A machine-learned model estimated all of the following values to approximate the stated functional; they are not calculations or measurements. Some random noise has been added.

The film-substrate work of separation (including relaxation, with the impurity remaining on the surface where it is more stable) for the Cd(0001)/ZrO2(101) (tetragonal zirconia structure) stack with 4.4 atoms of Mn per square nanometre between the layers (remark: not checked against measurements), according to surrogate r2SCAN, is 0.7 J/m2.
The surrogate r2SCAN segregation energy (dopant energy at the best interface site minus that inside the semiconductor) for substitutional Be on the Si site at the interface of Si(001) with an overlayer of ZrAg (remark: an idealized interface) is -2.0 eV.
Within surrogate r2SCAN, the best-site segregation energy (interface minus semiconductor interior) for interstitial Ta at the junction of VSi2 and Ge(111) (remark: an idealized interface) comes to -3.53 eV.
Surrogate HSE06 puts the pair binding energy (neutral charge states, negative if unbound) for the 1NN complex of Pt occupying one Si site with the N-on-Si substitution in SiGe, ordered as zinc blende (the real alloy is random) at 1.6 eV.
For a system consisting of Pd(111) in contact with rutile-type TiO2(101) across an interface containing 13.0 atoms of P per square nanometre (remark: not checked against measurements), the surrogate r2SCAN work of adhesion (energy per area to part the interface into relaxed surfaces, leaving the impurity where the energy is lower) is about 0.2 J/m2.
This section concerns a single H atom replacing O in the first coordination shell of interstitial Ru in litharge-type SnO, whose neutral-state binding energy in surrogate HSE06 is 1.2 eV.
In this work, the impurity-modified work of separation for an overlayer of RuAl(110) on orthorhombic perovskite-type YAlO3(100) with 9.2 atoms/nm² of Cl at the buried interface (remark: this method failed a lab check: a work of adhesion's change between two substrates) at the surrogate r2SCAN+rVV10 level is 0.66 J/m².
With exchange and correlation described by surrogate r2SCAN+rVV10, the relaxed work of separation for Ir(001) on ZrSiO4(100) (zircon structure) with 4.2 C atoms per square nanometre between them (remark: this method failed a lab check: a work of adhesion's change between two substrates) is about 0.7 J/m².
The defect-pair binding energy (all species neutral, positive for attraction) for zinc-blende ZnS with the Ti interstitial sitting right next to an extra Ni atom between lattice sites, according to surrogate HSE06, is 1.8 eV.
System: an overlayer of Au(111) on FeB-type TiSi(001) with a sheet density of 6.4e14 F atoms per cm² at the buried interface (remark: this method has passed no lab check, and failed one on pairs that react); functional: surrogate r2SCAN+rVV10; relaxed work of separation (cost per unit area of detaching the film, with the impurity on the more favourable face): 1.0 J/m2.
The surrogate HSE06 result for the binding energy of a pair of adjacent defects in TiO2 (P42/mnm) comprising substitutional P on the O site and an extra Au atom between lattice sites (remark: all defects neutral) is 2.18 eV.
In the surrogate HSE06 description of the nearest-neighbour pair of the Ni_i defect and substitutional H on the N site in bulk hexagonal BN, the binding energy (drop in energy from two distant neutral defects to one neutral pair) is about 5.77 eV.
With surrogate r2SCAN+rVV10, the relaxed work of separation (cost per unit area of detaching the film, with the impurity on the more favourable face) for a layer of TiN(001) on a substrate of fluorite-type ThO2(111) with C at 3.2 atoms per nm² sandwiched between them (remark: this method failed a lab check: a work of adhesion's change between two substrates) is 0.79 J/m2.
The predicted neutral-pair binding energy for the F interstitial as a nearest neighbour of the O vacancy in La2O3, using surrogate HSE06, is 5.5 eV.
Question: For a vacancy with two Si and two Te on neighbouring lattice sites in Ge (remark: all defects neutral), what is the overall binding energy in surrogate HSE06? Answer: about 4.85 eV.
For a dopant-vacancy complex of composition P4V in Si (Fd-3m) after capturing one Mn atom in an interstitial position, the interstitial trapping energy (energy before capture minus energy after, neutral charge states throughout) at the surrogate HSE06 level of theory is about 2.55 eV.
The short answer is that the surrogate r2SCAN best-site segregation energy (interface minus semiconductor interior) for an interstitial H atom in the interfacial region of Pt7Cu/SiGe(110) (remark: an idealized interface) is about -2.2 eV.
